At the ML-r2SCAN+U level, Zn₂CoAs₂O₈ in No. 2 shows a hole density-of-states effective mass of 8.3 m0.
At the ML-r2SCAN+rVV10 level, C₁₀H₈N₆ in No. 14 shows a hole density-of-states effective mass of 7.7 m0.
At the ML-r2SCAN+rVV10 level, GaCaF₅ in No. 15 shows a hole density-of-states effective mass of 10.8 m0.
According to ML-r2SCAN+rVV10, CeLiKI₆ in No. 1 has a hole density-of-states effective mass of 6.5 m0.
According to ML-r2SCAN+rVV10, BiSnLaCaS₂ in No. 11 has a hole density-of-states effective mass of 0.99 m0.
At the ML-DFT-r2SCAN level, LiPuCrO₈S in No. 61 shows a hole density-of-states effective mass of 10.5 m0.
At the ML-r2SCAN+rVV10 level, Zn₂OSe in No. 122 shows a hole density-of-states effective mass of 1.72 m0.
At the ML-DFT-r2SCAN level, CuCo₇Ga₄Nb₈Sb₄ in No. 122 shows a hole density-of-states effective mass of 3.33 m0.
According to ML-DFT-r2SCAN, SrZrF6 in Cmme has a hole density-of-states effective mass of 5.9 m0.
At the ML-DFT-r2SCAN level, RbMgCO₃F in No. 189 shows a hole density-of-states effective mass of 7.6 m0.
According to ML-r2SCAN+rVV10, N₁₂H₃₂Se₂Si₄ in No. 2 has a hole density-of-states effective mass of 9.2 m0.
At the ML-r2SCAN+rVV10 level, C₁₁H₈ClNO in No. 2 shows a hole density-of-states effective mass of 7.5 m0.
According to ML-r2SCAN+rVV10, TiO(NO3)2 in P-421c has a hole density-of-states effective mass of 13.4 m0.
At the ML-r2SCAN+rVV10 level, Ca₃BaSi₈P₁₆ in No. 14 shows a hole density-of-states effective mass of 1.18 m0.
At the ML-r2SCAN+rVV10 level, C₁₆H₁₄NiN₂O₅ in No. 2 shows a hole density-of-states effective mass of 9.0 m0.
According to ML-DFT-r2SCAN, TiCa₅N₄F₂ in No. 38 has a hole density-of-states effective mass of 4.0 m0.
At the ML-r2SCAN+rVV10 level, RbAuI2Br in I4/mmm shows a hole density-of-states effective mass of 0.89 m0.
At the ML-r2SCAN+rVV10 level, In₂CeK₂Se₄ in No. 12 shows a hole density-of-states effective mass of 5.4 m0.
At the ML-r2SCAN+U level, HfMn₂Sr₃O₉ in No. 164 shows a hole density-of-states effective mass of 5.5 m0.
According to ML-DFT-r2SCAN, NaLaSe₂O₈ in No. 2 has a hole density-of-states effective mass of 7.6 m0.
According to ML-r2SCAN+rVV10, Ca8CrBiSb2I4 in P2/m has a hole density-of-states effective mass of 2.98 m0.
According to ML-DFT-r2SCAN, ullmannite-type BiIrSe has a hole density-of-states effective mass of 1.88 m0.
At the ML-r2SCAN+rVV10 level, C₁₈H₁₃N₃ in No. 2 shows a hole density-of-states effective mass of 7.3 m0.
At the ML-r2SCAN+rVV10 level, CaH₄As₂O₄ in No. 61 shows a hole density-of-states effective mass of 5.7 m0.